{"formula": "hexagonal Pt₅AgFeRa", "sg": "P6₃/mmc", "xc": "ML-DFT (r2SCAN)", "mean-field estimate of the ordering temperature [K]": 372}
{"formula": "Sr4Ag2Ga", "sg": "R-3m", "xc": "ML-DFT (r2SCAN)", "Young's modulus E [GPa]": 34.6}
{"formula": "orthorhombic Sn₂Ga₂Zn₂Ti", "sg": "Fmm2", "xc": "ML-DFT (r2SCAN)", "lattice vibrational free energy at 200 K [meV/atom]": -5.5}
{"formula": "trigonal Cu₂PoI₂", "sg": "P3̄m1", "xc": "ML-r²SCAN + spin-orbit coupling", "bandgap (r2SCAN, SOC included) [eV]": 0.47}
{"formula": "rhombohedral Sr₆CaSnB₆O₁₈", "sg": "R3̄", "xc": "ML-DFT (r2SCAN)", "average energy of the polar longitudinal-optic modes [meV]": 51.8}
{"formula": "orthorhombic In₃C₂", "sg": "Pma2", "xc": "ML-DFT (r2SCAN)", "RMS Fermi velocity [×10⁵ m/s]": 8.2}
{"formula": "rhombohedral Sb(0001)/hexagonal AlN(0001)A contact, coincidence cell 3", "xc": "ML-r²SCAN+rVV10 with HSE06 band edges", "remark": "this method failed a lab check", "EF − Ev at the interface [eV]": 3.36}
{"formula": "orthorhombic Nb₃CsO₈", "sg": "Ibam", "xc": "ML-DFT (r2SCAN)", "speed of sound (longitudinal) [km/s]": 4.84}
{"formula": "NbAu2As2", "sg": "P21/m", "xc": "ML-DFT (r2SCAN)", "imaginary part of the interband dielectric function at 0.75 eV": 29.1}
{"formula": "tetragonal ZnNi₇Ca₂As₃", "sg": "I4̄m2", "xc": "ML-DFT (r2SCAN)", "RMS Fermi velocity [×10⁵ m/s]": 2.96}
{"formula": "monoclinic SnCr₂BaS₅(2 0 1̄) surface", "sg": "P2₁/c", "case": "from the bulk band edges", "xc": "ML-r²SCAN+rVV10", "electron affinity [eV]": 3.64}
{"formula": "CaPdCu4", "sg": "F-43m", "xc": "ML-DFT (r2SCAN)", "net magnetization [T]": 0.038}